Sr2InNbO6 [P21/c] | ML-DFT-HSE06 | predicted VBM–CBM gap 5.35 eV
hexagonal aluminium monotelluride [P-6m2] | ML-G0W0 with spin-orbit coupling | predicted VBM–CBM gap 1.82 eV
Ba3SbP [Cmcm] | ML-DFT-HSE06 | predicted VBM–CBM gap 0.84 eV
monoclinic Cl$_2$H$_{10}$I$_2$O$_2$Se$_{10}$ [P2$_1$] | ML-DFT-HSE06 | predicted VBM–CBM gap 1.98 eV